Surrogate-model predictions

estimated HSE06 run on monoclinic HfO2, Mo replacing a Hf atom paired with a V_O vacancy (remark: shallow levels aren't counted) finished: transition level above valence band (-2/-3) = 5.27 eV